| Formula | Functional | Remark | Density [g/cm³] |
|---|---|---|---|
| amorphous Si54Cu46 oxide | ML-r2SCAN+rVV10 | a learned potential made the glass | 3.3 |